Machine-learning estimates for known or invented materials:

Sb4Te2S (#166), neutral vacant sulfur site (Va_S), S-rich | ML-DFT-r2SCAN | E_f: 1.68 eV
Au9Ga2Sr3 (#71), neutral vacant gold site (Va_Au), Au-rich | ML-DFT-r2SCAN | E_f: 0.65 eV
MgCs2GeS4 (#7), neutral vacant cesium site (Va_Cs), Cs-rich | ML-DFT-r2SCAN | E_f: 4.25 eV
Sc9CO8 (#139), neutral vacant carbon site (Va_C), C-rich | ML-DFT-r2SCAN | E_f: 2.61 eV